Machine-learning estimates, not calculations

Ca2Pt3O8(0001) covered by CoSi(111); ML-predicted r2SCAN+rVV10 (remark: this method failed a lab check: work of separation); work of separation 1.9 J/m^2
Cmcm NiB(010) on P213 RhSi(100); ML-predicted r2SCAN+rVV10; work of separation 2.8 J/m^2
I-42d MgSiAs2(001) on I-42m Cu2ZnSiTe4(001); ML-predicted r2SCAN+rVV10; work of separation 0.8 J/m^2
Fm-3m LaN(100) on F-43m ScPtSb(110); ML-predicted r2SCAN+rVV10; work of separation 1.3 J/m^2
TlF(001) covered by KCuO2(110); ML-predicted r2SCAN+rVV10; work of separation 0.4 J/m^2
HfB2(0001) covered by Zr5Si3(10-10); ML-predicted r2SCAN+rVV10; work of separation 5 J/m^2
TiB(210) covered by Mo3B2(110); ML-predicted r2SCAN+rVV10; work of separation 5.4 J/m^2
BiAlO3(11-20) covered by BaSiN2(010); ML-predicted r2SCAN+rVV10; work of separation 0.8 J/m^2
Al(001)/C40-type TaSi2(10−11) interface; ML-predicted r2SCAN+rVV10 (remark: this method has passed no lab check, and failed one on pairs that react); work of separation 2.6 J/m^2
BaZnOS(010) covered by monoclinic Ga2O3(100); ML-predicted r2SCAN+rVV10; work of separation 0.4 J/m^2
AlB2-type YSi2(10-11) covered by Nb3Si(100); ML-predicted r2SCAN+rVV10; work of separation 2.8 J/m^2
Re(10-10) covered by Ni3Si(100); ML-predicted r2SCAN+rVV10; work of separation 5.4 J/m^2